At the ML-r2SCAN+rVV10 with HSE06 band edges level, Hf(0001) in contact with Sb₂O₃(100) shows an E_c − E_F at the interface of 1.00 eV.
At the ML-r2SCAN+rVV10 with HSE06 band edges level, Os(0001) on Ta2O5(111) (B-type pentoxide structure) shows an E_c − E_F at the interface of 1.37 eV.